Q: What does ML-r2SCAN+rVV10 give for C₁₂H₁₃N₃O (P-1, #2)?
A: The density of states effective mass for electrons is 6.2 m0.